Calculated results with some random noise added

formula	symmetry	case	functional	remark	result
monoclinic HfO2	#14	Ca atom occupying a Hf lattice site adjacent to a C atom occupying an O lattice site	approximate DFT-HSE06	-	E_CBM - E(-/3-) 2.09 eV
zinc-blende GaP	F-43m	S on P's site next to interstitial H	approximate DFT-HSE06	-	E(2+/0) - E_VBM 0.69 eV
alpha-quartz SiO2	-	Sn atom occupying a Si lattice site adjacent to a C atom occupying a Si lattice site	approximate DFT-HSE06	-	pairing energy (EF = Ev + Eg/2, energy cost of separating the pair) 0.14 eV
LiTaO3	#161	interstitial W (W(i)) diffusion, rhombohedral, q = +6	approximate DFT-r2SCAN	In r2SCAN a form with the displaced host atom further from the guest, or the host further rearranged, lies up to 0.2 eV below the lowest compact form; In r2SCAN the search met a form with two or more host atoms on other elements' sites, 3.4 eV under the path's top; The lowest form's or the saddle's largest moves, in the smaller cell and then in HSE06, add up to over 0.8 Å, so HSE06's value is less sure	3D migration energy barrier Em 4.73 eV
Ru	#194	interstitial H (H(i)) diffusion, hcp	approximate DFT-r2SCAN	-	energy barrier for migration along [0 0 1] 0.6 eV
monoclinic ZrO2	P21/c	N on O's site next to N on O's site	approximate DFT-HSE06	-	E(3+/2+) - E_VBM 2.94 eV
zinc-blende SiGe	-	Si monovacancy adjacent to an As atom occupying a Si lattice site, compositionally ordered alloy	approximate DFT-HSE06	As_Si–v_Si(-1) can rearrange into a lower defect; As_Si–v_Si(-2) can rearrange into a lower defect	E(-/2-) - E_VBM 1.26 eV
cubic GaAs	-	Zn atom occupying a Ga lattice site adjacent to an O atom occupying an As lattice site	approximate DFT-HSE06	-	pairing energy (neutral defects, energy cost of separating the pair) 1.98 eV
TiO2	#141	interstitial P (P(i)) diffusion, anatase, q = +5	approximate DFT-r2SCAN	-	3D migration energy barrier Em 2.55 eV
SiC	#216	interstitial Ar (Ar(i)) diffusion, 3C, q = 0	approximate DFT-r2SCAN	-	3D migration energy barrier Em 1.84 eV
cubic GaSb	-	Ga monovacancy adjacent to a Zn atom occupying a Ga lattice site	approximate DFT-HSE06	-	pairing energy ((Zn(Ga)-V(Ga))^2- formed from Zn(Ga)^- + V(Ga)^-, energy cost of separating the pair) -0.18 eV
TiC	Fm-3m	O migration by the vacancy mechanism, rock-salt, on C's site, paired with a vacancy of C	approximate DFT-r2SCAN	-	3D migration energy barrier Em 3.16 eV
cubic Y2O3	Ia-3	Ge on Y's site next to interstitial O	approximate DFT-HSE06	-	pairing energy (neutral defects, energy cost of separating the pair) 2.66 eV
Al2O3	#12	interstitial Be (Be(i)) diffusion, θ-phase, q = +2	approximate DFT-r2SCAN	-	energy barrier for migration along [0 1 0] 1.04 eV
HfZrO4	Pc	La on Zr's site next to La on Zr's site, an ordered alloy	approximate DFT-HSE06	La_Zr–La_Zr(+1) has rearranged away from the named sites; the host may rearrange around La_Zr–La_Zr(+1); a lower state of La_Zr–La_Zr(+1) may be missing; La_Zr–La_Zr(0) has rearranged away from the named sites; the host may rearrange around La_Zr–La_Zr(0)	E(+/0) - E_VBM 0.49 eV
β-Ga2O3	#12	O self-interstitial adjacent to the O self-interstitial	approximate DFT-HSE06	-	pairing energy ((O(i)-O(i))^2+ formed from O(i)^+ + O(i)^+, energy cost of separating the pair) 0.01 eV